A fitted model's guesses for known or invented materials (not calculations).

GaTiN2 in Amm2 by ML-r2SCAN → shear modulus 104 GPa
ScZrBi in I4/mmm, (001) surface plane by ML-r2SCAN+rVV10 → work function 3.0 eV
Th2FeCu8Au in F-43m by ML-r2SCAN → bulk modulus 133 GPa
Ge41Sc20Se39 glass by an ML model of a learned potential → density 4.5 g/cm³
Sb2WO6 in Aea2, O vacancy migration, ion charge: -2, path: the easiest by ML-r2SCAN on a learned potential's paths → migration barrier 0.6 eV
TiNb3Mo4 in Pmmm by ML-r2SCAN → bulk modulus 213 GPa
SrPb3Se4 in Pm by ML-r2SCAN → bulk modulus 37 GPa
MnZnCr6Ni2N9 in P3m1 by ML-r2SCAN → shear modulus 129 GPa
Mo(110) on Ta2O5(111) (B-type pentoxide structure) by ML-r2SCAN+rVV10 with HSE06 band edges → electron barrier 0.8 eV
P42/mnm MgF2(101) on Fm-3m Ir(110) by ML-r2SCAN+rVV10 (remark: this method failed a lab check) → work of separation 0.9 J/m²
film of crystalline IrSi on Al2O3, interfacial oxygen 2 nm⁻² by ML-r2SCAN (remark: a learned potential made the glass) → unrelaxed work of separation 2.4 J/m²
SrPd4C in Pnma by ML-MS2 → formation energy -0.3 eV/atom
BaMo2RuZn2 in Cmcm by ML-r2SCAN → plasma frequency 3.0 eV
Hf2Co2In in Immm, (112) surface plane by ML-r2SCAN → surface energy 1.8 J/m2
Re(0001) (P6_3/mmc) on Na3As(0001) (P6_3/mmc) by ML-r2SCAN+rVV10 with HSE06 band edges (remark: this method failed a lab check) → electron barrier -0.5 eV
largely disordered AlIr on amorphous HfO2 by ML-r2SCAN (remark: a learned potential made the glass) → unrelaxed work of separation 3.1 J/m²